Values estimated by a neural network for real and hypothetical materials (not simulated directly)

barium manganese oxide BaMnO<sub>2</sub> [I-42d] by ML-HSE06 hybrid DFT -> energetic preference for ferromagnetism over the lowest-lying alternative ordering -110 meV per magnetic atom
Fe2PbNi4Sr [P4mm] by ML-r2SCAN meta-GGA -> energetic preference for ferromagnetism over the lowest-lying alternative ordering -3 meV per magnetic atom